# Values estimated by a neural network for possibly hypothetical materials (not simulated directly)

ML-DFT-r2SCAN predicts that amorphous silicon tantalum oxynitride (Si0.79Ta0.21O1.862N0.162) (remark: a learned potential made the glass) has a formation energy E_f of -2.7 eV atom⁻¹. ML-DFT-HSE06 predicts that N vacancy in MgGeN2 [I-42d] (remark: further charges may be stable) has a (0/−1) acceptor level above the valence band of 3.3 eV.